Estimates, from a fitted model

# ML-estimated band gap [eV]; ML-estimated θ_D [kelvin]; ML-estimated highest phonon frequency [cm⁻¹]; ML-estimated T_m [kelvin]
Ga<sub>2</sub>S<sub>5</sub>, 2.59 271 460 965
Ca<sub>2</sub>SnS<sub>3</sub>F<sub>2</sub>, 2.41 322 430 1234
Cu<sub>2</sub>HgCd<sub>0.6</sub>Ge<sub>0.4</sub>S<sub>4</sub>, 1.18 245 380 1148
CoCuS2 (I-42d), 0.54 333 390 1286
KCeCdSe<sub>3</sub> (Cmcm), 2.27 181 220 1375
CrCoO<sub>3</sub>, 1.30 534 680 1593
NaYb<sub>4</sub>YZn<sub>2</sub>Se<sub>10</sub>, 1.71 209 250 1509
Y0.2Tb3.8GaSbS9, 2.21 280 390 1489
K<sub>2</sub>NaBiCl<sub>6</sub> (Fm-3m), 3.17 191 270 812
TlAl0.8Ga0.2Te2, 1.21 150 340 1066
Dy<sub>1.2</sub>Tm<sub>0.8</sub>S<sub>3</sub>, 2.28 280 340 1852
ZnTi<sub>2</sub>P<sub>2</sub>O<sub>9.9</sub>N<sub>0.1</sub>, 3.31 546 1200 1381
BaRu<sub>0.75</sub>Sn<sub>0.25</sub>O<sub>3</sub>, 0.50 347 720 1674
Zn<sub>5</sub>As<sub>2</sub>O<sub>10</sub>, 4.31 373 910 1481
Li<sub>8</sub>TiO<sub>6</sub> (R-3), 4.43 769 690 1380
RbEuGeSe4, 1.39 158 290 1062